Learned estimates of DFT results for real and hypothetical materials:

## a-SiO2/a-HfO2 interface with Al–Ac oxide interlayer (cation ratio 75:25)
ML-DFT-r2SCAN results
remark: a learned potential made the glass; this method failed a lab check; the HfO2 is largely crystalline
ΔVt: -0.14 V

## Y9Ti4OsC3O4 in P4/mmm
ML-r2SCAN, from the Fermi surface results
mean plasma energy ħω_p: 2.4 eV

## LuAu2 in Imma
ML-DFT-r2SCAN results
electron-phonon resistivity at 300 K: 17 μΩ-cm

## amorphous Al30Sb10Se60
ML-DFT-r2SCAN results
remark: a learned potential made the glass
dielectric constant κ (static): 12

## P63/mmc Sm(0001) on I41/amd TiO2(101)
ML-r2SCAN+rVV10 with HSE06 band edges results
remark: this method failed a lab check; 4f levels left out
n-type SBH: 0.1 eV

## indium gallium hafnium fluoride InGaHfF6 in C2
ML-DFT-r2SCAN results
remark: without LO-TO splitting
highest optical phonon frequency at Γ: 543 cm-1

## film of MgO(100) [Fm-3m] on Al2O3(0001) [R-3c]
ML-r2SCAN+rVV10 with HSE06 band edges results
VBM of MgO relative to Al2O3: 0.9 eV

## Mg3V2O8 in R-3m, Ni on Mg's site
ML-r2SCAN with HSE06 band edges results
remark: further charges may be stable
(+/0) defect level above the top of the valence band: 1.2 eV

## francium rubidium beryllium selenide Fr4Rb2Be9Se12 in P2_1/c
ML-DFT-r2SCAN results
hole effective mass mp*: 2.1 m0

## calcium hafnium oxide Ca2Hf7O16 in P-42_1m
ML-r2SCAN+rVV10 results
electron effective mass m*: 1.5 m0

## gold fluoride AuF3 in P6_3/m, F monovacancy (VF)
ML-DFT-HSE06 results
remark: further charges may be stable
(+/0) defect level above the top of the valence band: 1.2 eV

## MnSeS in R3m, (11-20) facet
ML-DFT-r2SCAN results
E_surf: 0.7 J/m2